Output of a DFT surrogate for materials that may not exist (not calculations):

ML-r2SCAN with HSE06 band edges run on ZrCu5/InAlP2(001) (remark: this method failed a lab check) finished: Schottky barrier height for electrons = 0.93 eV
ML-r2SCAN with HSE06 band edges run on LaGa2/GaAs(110) (remark: this method failed a lab check) finished: Schottky barrier height for electrons = 0.55 eV
ML-r2SCAN with HSE06 band edges run on InBi on 6H-SiC(0001) (remark: this method failed a lab check) finished: Schottky barrier height for electrons = 1.02 eV
ML-r2SCAN with HSE06 band edges run on NiB/diamond(111) (remark: this method failed a lab check) finished: Schottky barrier height for electrons = 4.49 eV
ML-r2SCAN with HSE06 band edges run on ZrRu2/InGaAs2(001) (remark: this method failed a lab check) finished: Schottky barrier height for electrons = -0.12 eV
ML-r2SCAN with HSE06 band edges run on Y2Au/InAs(100) (remark: this method failed a lab check) finished: Schottky barrier height for electrons = -0.69 eV
ML-r2SCAN with HSE06 band edges run on PdTe/SiGe(100) (remark: this method failed a lab check) finished: Schottky barrier height for electrons = 0.80 eV
ML-r2SCAN with HSE06 band edges run on MgB2/ZnO(10-10) (remark: this method failed a lab check) finished: Schottky barrier height for electrons = -0.14 eV
ML-r2SCAN with HSE06 band edges run on NiSi2/AlGaN2(0001) (remark: this method failed a lab check) finished: Schottky barrier height for electrons = 1.35 eV
ML-r2SCAN with HSE06 band edges run on Y/AlGaN2(000-1) (remark: this method failed a lab check) finished: Schottky barrier height for electrons = 1.64 eV
ML-r2SCAN with HSE06 band edges run on YRh5/O-terminated diamond(111) (remark: this method failed a lab check) finished: Schottky barrier height for electrons = 4.11 eV
ML-r2SCAN with HSE06 band edges run on NbAu2/AlGaN2(000-1) (remark: this method failed a lab check) finished: Schottky barrier height for electrons = 2.23 eV
ML-r2SCAN with HSE06 band edges run on Ti4P3/GaSb(110) (remark: this method failed a lab check) finished: Schottky barrier height for electrons = 0.39 eV
ML-r2SCAN with HSE06 band edges run on ZrCr2/CdZnTe2(110) (remark: this method failed a lab check) finished: Schottky barrier height for electrons = 0.36 eV
ML-r2SCAN with HSE06 band edges run on NbB/6H-SiC(000-1) (remark: this method failed a lab check) finished: Schottky barrier height for electrons = 1.35 eV
ML-r2SCAN with HSE06 band edges run on YRh/InP(100) (remark: this method failed a lab check) finished: Schottky barrier height for electrons = 0.06 eV
ML-r2SCAN with HSE06 band edges run on VPd2/AlAs(110) (remark: this method failed a lab check) finished: Schottky barrier height for electrons = 0.90 eV
ML-r2SCAN with HSE06 band edges run on ZrB12/Cd2SeTe(110) (remark: this method failed a lab check) finished: Schottky barrier height for electrons = -0.24 eV
ML-r2SCAN with HSE06 band edges run on IrGa/Si(100) (remark: this method failed a lab check) finished: Schottky barrier height for electrons = 0.64 eV
ML-r2SCAN with HSE06 band edges run on Ti3Pt/H-terminated diamond(111) (remark: this method failed a lab check) finished: Schottky barrier height for electrons = 4.50 eV
ML-r2SCAN with HSE06 band edges run on Mo3Ge on O-terminated diamond(001) (remark: this method failed a lab check) finished: Schottky barrier height for electrons = 3.19 eV
ML-r2SCAN with HSE06 band edges run on ScSi/GaN(10-10) (remark: this method failed a lab check) finished: Schottky barrier height for electrons = 0.92 eV
ML-r2SCAN with HSE06 band edges run on LaCu2/CdTe(110) (remark: this method failed a lab check) finished: Schottky barrier height for electrons = -0.12 eV
ML-r2SCAN with HSE06 band edges run on Lu on ZnO(10-10) (remark: this method failed a lab check) finished: Schottky barrier height for electrons = -0.11 eV
ML-r2SCAN with HSE06 band edges run on TiRh3/AlGaSb2(001) (remark: this method failed a lab check) finished: Schottky barrier height for electrons = 0.59 eV
ML-r2SCAN with HSE06 band edges run on Ag3In/c-BN(110) (remark: this method failed a lab check) finished: Schottky barrier height for electrons = 1.98 eV
ML-r2SCAN with HSE06 band edges run on Y2C/ZnO(000-1) (remark: this method failed a lab check) finished: Schottky barrier height for electrons = -0.04 eV
ML-r2SCAN with HSE06 band edges run on Zr3In on GaN(000-1) (remark: this method failed a lab check) finished: Schottky barrier height for electrons = 0.14 eV
ML-r2SCAN with HSE06 band edges run on Zr2Ni/ZnO(10-10) (remark: this method failed a lab check) finished: Schottky barrier height for electrons = -0.25 eV
ML-r2SCAN with HSE06 band edges run on LaPd3/Ge(111) (remark: this method failed a lab check) finished: Schottky barrier height for electrons = 0.59 eV
ML-r2SCAN with HSE06 band edges run on Pt2Sn3/c-BN(110) (remark: this method failed a lab check) finished: Schottky barrier height for electrons = 2.31 eV
ML-r2SCAN with HSE06 band edges run on ZrRuSi/3C-SiC(100) (remark: this method failed a lab check) finished: Schottky barrier height for electrons = 0.38 eV